crystal; space group; system; method; remark; result
Ba0.5Sr0.5HfO3–SrHfO3 heterointerface, (001) orientation, at the in-plane lattice constant of LaYO3; -; -; an ML model of a dielectric-dependent hybrid + spin-orbit coupling; this method failed a lab check; conduction band offset of SrHfO3 with respect to Ba0.5Sr0.5HfO3 0.33 eV
amorphous As27Sb22Te51; -; -; ML-r2SCAN+rVV10; a learned potential made the glass; modulus of elasticity in tension 21.1 GPa
Y17FeZr6O36; P1; -; ML-r2SCAN; -; shear modulus 61 GPa
ScTaB4; P6/mmm; -; ML-PBEsol; -; B0 259 GPa
Sr3ZrZn3WO11; I4/mcm; -; ML-GW (G₀W₀@r2SCAN); -; predicted band-gap energy 3.94 eV
amorphous As27Si11Te44Se18; -; -; ML-r2SCAN+D3; a learned potential made the glass; energy of formation per atom 0.01 eV atom⁻¹
Hf5Ir; Cmmm; Hf vacancy migration, path: the easiest; ML-r2SCAN on a learned potential's paths; -; migration energy barrier 0.77 eV
SrCO3(001) (Pnma) grown on Y3TaO7(110) (C2221); -; -; ML-r2SCAN+rVV10 with HSE06 band edges; -; valence band offset of SrCO3 with respect to Y3TaO7 -0.65 eV
MnPSe; Pbca; (010) surface plane, from the bulk band edges; ML-r2SCAN; -; E_vac − E_VBM 5.17 eV
BiRuSe; P21/c; Cl on Se's site; ML-r2SCAN with HSE06 band edges; further charges may be stable; ε(0/+1) − Ev 0.84 eV
Al3RhO6; R-3; -; ML-r2SCAN+rVV10; -; predicted band-gap energy 2.52 eV
Ni3Zr4S8; P3m1; -; ML-r2SCAN; -; optical dielectric constant calculated with r2SCAN 16.0
Rb2PbP2O7; C2/c; -; ML-HSE06; -; predicted band-gap energy 5.68 eV
β-Al0.75Ga1.25O3–β-Al1.25Ga0.75O3 heterointerface, (001) orientation, at the in-plane lattice constant of β-Al0.5Ga1.5O3; -; -; an ML model of a dielectric-dependent hybrid + spin-orbit coupling; this method failed a lab check; valence band offset of β-Al0.75Ga1.25O3 with respect to β-Al1.25Ga0.75O3 0.14 eV
glassy B0.5Si0.5O0.91N0.56; -; -; ML-r2SCAN+rVV10; a learned potential made the glass; modulus of elasticity in tension 86 GPa
SiSn2Se3S; Cm; -; ML-r2SCAN and r2SCAN+rVV10; -; static k value 27.0